Formula	Symmetry	Case	Method	Remark	Result
Co(0001) contact to ML MoS2	-	-	ML-r²SCAN+rVV10 with HSE06 band edges	this method failed a lab check	φBn 0.68 eV
CaAg4ZnSn2 intermetallic	No. 166	-	ML-r2SCAN	-	estimated band gap 0.00 eV
Si2CoCuMg4	No. 141	-	ML-r2SCAN	-	bulk modulus 83 GPa
SrLaCuRuO6	Pc	-	ML-r2SCAN	-	electron effective mass m* 3.1 mₑ
Pnma K2SO4(001) on R3m BaTiO3(11-20)	-	-	ML-r²SCAN+rVV10	this method failed a lab check	interfacial work of separation 0.57 J/m²
Si0.12As0.51Se0.37 glass	-	-	an ML model of a learned potential	-	mass density 3.93 g/cc
Os(0001) on Ga2O3(0001) (corundum structure)	-	-	ML-r²SCAN+rVV10 with HSE06 band edges	-	φBn 1.99 eV
SrMoO4	I41/a	interstitial H	ML-DD-RSH-CAM	further charges may be stable	(0/-1) level relative to the valence band maximum 6.06 eV